Estimates for ideal, clean interfaces

When hexagonal C(0001)/trigonal Ag2F(10-10) is calculated with ML-estimated r2SCAN+rVV10, the W_sep is 0.4 J/m^2.

When orthorhombic Ag3Sn(001)/TiSi2(111) (Fddd) is calculated with ML-estimated r2SCAN+rVV10, the W_sep is 1.53 J/m^2.

We ran ML-estimated r2SCAN+rVV10 on cubic Fe(110)/tetragonal TiAl3(001) and found that its W_sep is 4.43 J/m^2.

When cubic MgAl2O4(111)/rhombohedral MgB9N(0001) is calculated with ML-estimated r2SCAN+rVV10, the W_sep is 2.89 J/m^2.

When Pm-3m RbGeI3(100) on Pm-3m KZnF3(110) is calculated with ML-estimated r2SCAN+rVV10, the W_sep is 0.31 J/m^2.

We ran ML-estimated r2SCAN+rVV10 on P63/mmc NiAs(10-10) on P6/mmm TiB2(0001) and found that its W_sep is 3.89 J/m^2.

When hexagonal ScTe(10-13)/tetragonal CuAu(110) is calculated with ML-estimated r2SCAN+rVV10, the W_sep is 2.11 J/m^2.

We ran ML-estimated r2SCAN+rVV10 on tetragonal PdHg(110)/cubic Si(111) (remark: this method failed a lab check: work of separation) and found that its W_sep is 2.33 J/m^2.

We ran ML-estimated r2SCAN+rVV10 on I4/mmm NbPd3(112) on Pnma K2SO4(100) (remark: this method failed a lab check: work of separation) and found that its W_sep is 0.37 J/m^2.

We ran ML-estimated r2SCAN+rVV10 on trigonal PtSe2(0001)/tetragonal MoO2(101) and found that its W_sep is 0.66 J/m^2.

We ran ML-estimated r2SCAN+rVV10 on Ir(111) deposited on tugarinovite-structured WO2(100) (remark: this method has passed no lab check, and failed one on pairs that react) and found that its W_sep is 2.04 J/m^2.

We ran ML-estimated r2SCAN+rVV10 on orthorhombic CaAg(111)/cubic Nb3Ge(110) and found that its W_sep is 2.11 J/m^2.

We ran ML-estimated r2SCAN+rVV10 on rhombohedral GaF3(01-12)/cubic ScN(100) and found that its W_sep is 0.9 J/m^2.

When rhombohedral Ni3C(01-12)/orthorhombic Na2PtO2(001) is calculated with ML-estimated r2SCAN+rVV10 (remark: this method failed a lab check: work of separation), the W_sep is 1.82 J/m^2.

When Pm-3m TmIn3(110) on R-3m KLaO2(0001) is calculated with ML-estimated r2SCAN+rVV10 (remark: this method failed a lab check: work of separation), the W_sep is 0.45 J/m^2.

When cubic NbC(100)/hexagonal PdTe(0001) is calculated with ML-estimated r2SCAN+rVV10, the W_sep is 1.92 J/m^2.

When Cmcm NbB(010) on Fddd TiGe2(010) is calculated with ML-estimated r2SCAN+rVV10, the W_sep is 3.68 J/m^2.

We ran ML-estimated r2SCAN+rVV10 on cubic YNiSb(110)/cubic VFeSb(110) and found that its W_sep is 2.31 J/m^2.

We ran ML-estimated r2SCAN+rVV10 on P-421m BaTe3(101) on R-3m RbTmS2(10-14) and found that its W_sep is 0.59 J/m^2.

We ran ML-estimated r2SCAN+rVV10 on hexagonal YCu5(11-21)/cubic Fe(110) and found that its W_sep is 3.52 J/m^2.

We ran ML-estimated r2SCAN+rVV10 on R-3m KPrO2(10-14) on C2/c SrAl4O7(110) and found that its W_sep is 1.52 J/m^2.

We ran ML-estimated r2SCAN+rVV10 on hexagonal Ti2AlN(0001)/rhombohedral Bi2Te3(0001) (remark: this method failed a lab check: work of separation) and found that its W_sep is 2.47 J/m^2.

We ran ML-estimated r2SCAN+rVV10 on CoAl(110) deposited on rock salt-structured TiN(110) (remark: this method has passed no lab check, and failed one on pairs that react) and found that its W_sep is 3.09 J/m^2.

We ran ML-estimated r2SCAN+rVV10 on Ca(111) deposited on rhombohedral oxyfluoride-structured YOF(0001) (remark: this method failed a lab check: a work of adhesion's change between two substrates) and found that its W_sep is 0.54 J/m^2.

We ran ML-estimated r2SCAN+rVV10 on rhombohedral RbLaS2(10-14)/cubic Mg2Si(110) and found that its W_sep is 0.83 J/m^2.

We ran ML-estimated r2SCAN+rVV10 on monoclinic AlNbO4(001)/rhombohedral Sr2NI(0001) and found that its W_sep is 0.18 J/m^2.

When Pm-3m TmAu(110) on Pm-3m NiAl(110) is calculated with ML-estimated r2SCAN+rVV10, the W_sep is 2.74 J/m^2.

When cubic YN(100)/hexagonal CdS(10-10) is calculated with ML-estimated r2SCAN+rVV10, the W_sep is 0.9 J/m^2.

When tetragonal IrO2(101)/orthorhombic Na2PtO2(001) is calculated with ML-estimated r2SCAN+rVV10 (remark: this method failed a lab check: work of separation), the W_sep is 1.22 J/m^2.

When cubic Ir(110)/orthorhombic RuB2(100) is calculated with ML-estimated r2SCAN+rVV10, the W_sep is 4.6 J/m^2.

When tetragonal CuBS2(103)/SiO2(101) (P41212) is calculated with ML-estimated r2SCAN+rVV10, the W_sep is 2.03 J/m^2.

We ran ML-estimated r2SCAN+rVV10 on hexagonal NbN(10-11)/orthorhombic TlF3(010) (remark: this method failed a lab check: work of separation) and found that its W_sep is 6.41 J/m^2.